- amorphous SiO$_2$/HfO$_2$ gate stack with 75% Ta–25% Y oxide dipole layer: ML-r2SCAN (remark: a learned potential made the glass; this method failed a lab check; the HfO2 is largely crystalline) gate threshold voltage shift -0.167 V
- amorphous SiO$_2$/HfO$_2$ gate stack with 75% C–25% B oxide dipole layer: ML-r2SCAN (remark: a learned potential made the glass; this method failed a lab check; the HfO2 is largely crystalline) gate threshold voltage shift -0.520 V